Approximate values: calculated results with some random noise added.

Note on the interface of In0.1875Al0.8125Sb with AlSb (substrate: In0.1875Al0.8125Sb(001)): valence band offset E_v(In0.1875Al0.8125Sb) − E_v(AlSb) with approximate HSE06+SOC is about -0.06 eV.
For a system consisting of the (V_S + V_S) complex in zinc-blende ZnS, the approximate HSE06 pair binding energy (> 0 is attractive) for neutral pair from neutral constituents is about 0.00 eV.
The table lists the approximate r2SCAN interfacial segregation energy relative to bulk In0.25Ga0.75N for Mn in place of Ga or In at the interface of In0.25Ga0.75N on GaN(0001) (2.85×10¹⁴ per cm²) (remark: a nearly equal site gives another shift) as about 0.1 eV.
The approximate r²SCAN+rVV10 with HSE06 band edges result for the valence band offset E_v(MgSiN2) − E_v(CaF2) of Pna2_1 MgSiN2(010) grown on Fm-3m CaF2(110) is about 4.40 eV.
The hole barrier height for the 6H-SiC(000-1)/Sc2Pt interface (remark: this method failed its lab check), according to approximate r²SCAN with HSE06 band edges, is about 1.97 eV.
With the approximate r²SCAN+rVV10 functional, the work of separation per unit area for a P-3m1 Co2AlSi2(0001)/R-3m PdCoO2(01-12) junction works out to about 2.34 J/m^2.
Turning to F-43m InSb(100) on R-3m CuAlO2(01-12), the approximate r²SCAN+rVV10 with HSE06 band edges valence band offset E_v(InSb) − E_v(CuAlO2) amounts to about 1.67 eV.
